Rough figures, taken from calculations and perturbed at random.

With exchange and correlation described by approximate DFT-r2SCAN, the interfacial segregation energy relative to bulk InP for Se in place of As or P at the interface of In0.5Ga0.5As on InP(001) (1.43×10¹⁴ per cm²) is about 0.0 eV.
Within the approximate DFT-r2SCAN approximation, the E_form(vacancy) for rhodium-vacancy-assisted migration of rhodium-site gallium in fcc Rh takes the value 2.22 eV.
The short answer is that the approximate DFT-HSE06 binding energy of the complex (energy cost of separating the pair) for neutral pair from neutral constituents for a nearest-neighbor Al_{Hf}–Si_{Hf} pair in ferroelectric orthorhombic HfO₂ is 1.11 eV.
The approximate DFT-HSE06 prediction for the barrier to long-range migration in three dimensions of interstitial fluorine diffusion in zinc-blende BN (1+ charge state) (remark: r2SCAN's barrier changed by +0.38 eV from the smaller supercell to the larger, so it may not be converged in the cell's size) is about 1.80 eV.
Next is a nearest-neighbor Ca_{Al}–V_{O} pair in alpha-Al₂O₃, where approximate DFT-r2SCAN puts the binding energy of the complex (energy cost of separating the pair) for Ca_{Al}× + V_{O}•• → (Ca_{Al}–V_{O})•• at about 2.22 eV.
Going by approximate DFT-r2SCAN, the (+1/0) level relative to the valence band maximum for a nearest-neighbor Pt_{Si}–Se_{Si} pair in diamond cubic Si (Fd-3m) should be 1.09 eV.
Property: strongest segregation energy; system: Si dissolved in Ni at 750 K; approximate DFT-r2SCAN value: -0.4 eV.
Approximate DFT-HSE06 predicts the binding energy of the complex (energy cost of separating the pair) for neutral pair from neutral constituents for Ga on Si's site next to P on Si's site in diamond cubic Si (Fd-3m) to be about 1.61 eV.
Density functional theory with approximate DFT-HSE06 puts the metastable (+2/+1) level relative to the valence band maximum for Nb on Hf's site next to interstitial N in monoclinic HfO2 (P21/c) (remark: Nb_Hf–N_i can rearrange into a lower defect) at about 2.6 eV.
We consider R-3m PtCoO2(0001) on P-3m1 CaZn2P2(10-11) (remark: this method failed a lab check: work of separation), for which the approximate r²SCAN+rVV10 W_sep is 3.16 J m⁻².
For a system consisting of Na migration by the interstitial mechanism in TiO2 (P42/mnm, rutile, charge +1), the approximate DFT-r2SCAN migration energy along [0 0 1] is about 0.24 eV.
Turning to a cubic ScAuSn(110)/rhombohedral RbNdSe₂(10-14) junction, the approximate r²SCAN+rVV10 W_sep amounts to about 1.03 J m⁻².
